# Predictions of a model fitted to DFT

[ML-r2SCAN+rVV10 with HSE06 band edges] Ir2Si(100) [Pnma]/YSF(0001) [P6_3/mmc] (remark: this method failed a lab check): n-type Schottky barrier = 1.5 eV
[ML-r2SCAN+rVV10 with HSE06 band edges] Fm-3m Pb(111) on P-4m2 CdZnTe2(100) [zincblende (110)] (remark: this method failed a lab check): n-type Schottky barrier = 0.8 eV
[ML-r2SCAN+rVV10 with HSE06 band edges] Zr5Ge3(0001) [P6_3/mcm]/InGaSb2(001) [P-4m2] [zincblende (100)] (remark: this method failed a lab check): n-type Schottky barrier = 0.1 eV
[ML-r2SCAN+rVV10 with HSE06 band edges] PtCoO2(01-12) [R-3m]/InSe(0001) [P6_3/mmc] (remark: this method failed a lab check): n-type Schottky barrier = 0.0 eV